Neural-network predictions for possibly hypothetical materials

Calculations on the Ti₂N(101) (anti-rutile structure)/Pd(111) interface with ML-r²SCAN+rVV10 (remark: this method failed a lab check) yield a work of interfacial separation per unit area of 4.04 J/m^2.
Calculations on Zn0.375Cd0.625Se/InAs on In0.5Al0.5As(110) with ML-HSE06 with spin–orbit coupling (remark: this method failed a lab check) yield a conduction-band edge of InAs above that of Zn₀.₃₇₅Cd₀.₆₂₅Se of -0.26 eV.
Calculations on a-Si₀.₆Hf₀.₄O₂ in contact with InAlAs₂ with ML-r²SCAN with hybrid band edges (remark: a learned potential made the glass; this method failed a lab check) yield a conduction band discontinuity (Si₀.₆Hf₀.₄O₂ relative to InAlAs₂) of 2.70 eV.
Calculations on a film of FePd(100) on Cu₂ZnGeS₄(110) with ML-r²SCAN+rVV10 (remark: this method failed a lab check) yield an interface separation energy of 2.00 J/m^2.